Values estimated by a neural network for materials that may not exist (not simulated directly)

formula  symmetry  functional  elastic constant (C44) [GPa]
tetragonal Zn2Zr3Mg  P4/mmm, tetragonal  ML-r2SCAN meta-GGA  69.0
monoclinic Fe3In8Mg7La14O48  P2_1/m, monoclinic  ML-r2SCAN+U  76.7